{"compound": "aluminum containing dissolved rhenium at 700 kelvin", "method": "ML-r²SCAN", "free energy change per solute atom on segregation from the bulk to grain boundaries [eV]": -0.29}
{"compound": "Zr0.6Hf0.4O2/4H-SiC heterojunction", "method": "ML-r²SCAN with hybrid band edges", "remark": "a learned potential made the glass; this method failed a lab check", "CBO (insulator relative to the semiconductor) [eV]": 0.50}
{"compound": "film of trigonal MgI2 (0001) on tetragonal Ta5Si3 (110)", "method": "ML-r²SCAN+rVV10", "remark": "this method failed a lab check", "work of separation [J/m²]": 0.59}
{"compound": "vacancy-ordered double perovskite Cs2TeI6", "method": "ML-r²SCAN+rVV10", "estimated band-gap energy [eV]": 1.45}
{"compound": "HgMo(BrO4)2", "space_group": "#148", "method": "ML-r²SCAN+U", "electron effective mass [m_e]": 2.15}
{"compound": "Pr6ReO12", "space_group": "#148", "method": "ML-HSE", "remark": "4f levels left out", "estimated band-gap energy [eV]": 1.75}
{"compound": "SmZrO2N(010) slab", "space_group": "#31", "method": "an ML model of the study of adsorption in HSE06 (starting from r²SCAN's structures)", "ΔE_ads(CO) at the HSE06 level [eV]": -0.62}
{"compound": "Ba3YNb8Zn8", "space_group": "#8", "method": "ML-r²SCAN", "estimated band-gap energy [eV]": 0.00}
{"compound": "CaFe15C12O6", "space_group": "#162", "method": "ML-r²SCAN", "modulus of rigidity (G) [GPa]": 73}
{"compound": "Ir4SiB", "space_group": "#12", "method": "ML-r²SCAN", "incompressibility [GPa]": 296}
{"compound": "Cs2NaSi4Ge2Br15", "space_group": "#5", "method": "ML-r²SCAN+rVV10", "electron effective mass [m_e]": 0.73}
{"compound": "Rh (111) bonded to HfSi (111)", "method": "ML-r²SCAN+rVV10", "remark": "this method failed a lab check", "work of separation [J/m²]": 4.85}
{"compound": "ScNb2TiRh2", "space_group": "#72", "method": "ML-r²SCAN", "ħω_p [eV]": 3.61}
{"compound": "CsAgBrCl", "space_group": "#129", "method": "ML-r²SCAN+rVV10", "hole effective mass [m_e]": 1.46}
{"compound": "glassy Sn0.67Ba0.2In0.13Ox", "method": "ML-r²SCAN with HSE06's shift", "remark": "a learned potential made the glass; this method failed a lab check", "estimated Tauc optical gap [eV]": 2.59}
{"compound": "Fe5Sn7(112) slab", "space_group": "#107", "method": "ML-r²SCAN", "surface energy γ [J/m²]": 0.76}
{"compound": "Nb2PbC(10-10) slab", "space_group": "#194", "method": "ML-r²SCAN", "surface energy γ [J/m²]": 1.50}
{"compound": "crystalline W3Ag electrode on Al2O3, with 7 O/nm² at the interface", "method": "ML-r²SCAN", "remark": "a learned potential made the glass; this method failed a lab check", "effective work function (EWF) [eV]": 4.99}
{"compound": "Ta3Sn on BeTe(001)", "method": "ML-r²SCAN", "interfacial energy γ [J/m²]": 1.07}
{"compound": "La15InSi24O72(01-1) slab", "space_group": "#1", "method": "ML-r²SCAN", "VBM depth below vacuum [eV]": 6.50}
{"compound": "ordered Mg0.25Cd0.75O", "space_group": "#215", "system": "Mg-site Cr (CrMg)", "method": "ML-r²SCAN with HSE06 band edges", "remark": "further charges may be stable", "(1+/0) defect level above the top of the valence band [eV]": 2.05}
{"compound": "Si (001)–HfC interface", "method": "ML-r²SCAN with HSE06 band edges", "remark": "this method failed a lab check", "φBn [eV]": 0.33}
{"compound": "monoclinic CuAl (10-1) contact to orthorhombic Ag2SeO4 (001)", "method": "ML-r²SCAN+rVV10 with HSE06 band edges", "remark": "this method failed a lab check", "φBn [eV]": 0.15}
{"compound": "Ca2Tm3Zn3FeO13", "space_group": "#160", "method": "ML-r²SCAN", "modulus of rigidity (G) [GPa]": 56}
{"compound": "Ca3Pd3(PO4)4", "space_group": "#2", "method": "ML-r²SCAN+U", "E_f [eV atom⁻¹]": -2.41}
{"compound": "film of orthorhombic YGe (001) on rhombohedral La2GeI2 (0001)", "method": "ML-r²SCAN+rVV10", "remark": "this method failed a lab check", "work of separation [J/m²]": 0.51}
{"compound": "junction between NaSbO3 and CaTiO3, (001) orientation, at the in-plane lattice constant of LaGaO3", "method": "an ML model of a dielectric-dependent hybrid + spin-orbit coupling", "remark": "this method failed a lab check", "conduction band offset ΔEc (positive if lower in the first layer) [eV]": 1.37}
{"compound": "amorphous Si57Zn30P13 oxide", "method": "ML-r²SCAN+rVV10", "remark": "a learned potential made the glass", "mass density [g cm⁻³]": 2.90}
{"compound": "NiCrSe4", "space_group": "P2/m", "method": "ML-HSE", "estimated band-gap energy [eV]": 0.00}
{"compound": "ordered Cs0.5Na0.5Cu3S2", "space_group": "#166", "method": "ML-HSE", "estimated band-gap energy [eV]": 2.30}
{"compound": "V8Pt(001) slab", "space_group": "#139", "method": "ML-r²SCAN", "surface energy γ [J/m²]": 2.89}
{"compound": "PtRe electrode on ZrO2", "method": "ML-r²SCAN", "remark": "a learned potential made the glass; this method failed a lab check", "effective work function (EWF) [eV]": 4.63}